Estimated by a model fitted to DFT

Calculations on an interstitial Li atom next to Cd substituting for Hf (Li_i–Cd_Hf) in monoclinic hafnium oxide with ML-estimated HSE06 yield a pair binding energy for Cd_Hf[0] + Li_i[+1] ⇌ (Cd_Hf-Li_i)[+1] (> 0 is attractive) of 0.46 eV. With ML-HSE06, we obtain for Zr substituting for La next to N substituting for O (Zr_La–N_O) in rhombohedral perovskite lanthanum aluminate a pair binding energy for N_O[+3] + Zr_La[+1] ⇌ (N_O-Zr_La)[+4] (> 0 is attractive) of 0.27 eV. Calculations on interstitial Cu next to interstitial F in diamond cubic Si in Fd-3m with ML-predicted HSE06 yield a pair binding energy for Cu_i[+1] + F_i[+1] ⇌ (Cu_i-F_i)[+2] (> 0 is attractive) of -0.2 eV. Calculations on Bi on Si's site next to Cl on Si's site in 4H-SiC in P63mc with ML-estimated HSE06 yield a pair binding energy for Bi_Si[+1] + Cl_Si[+3] ⇌ (Bi_Si-Cl_Si)[+4] (> 0 is attractive) of -1.18 eV.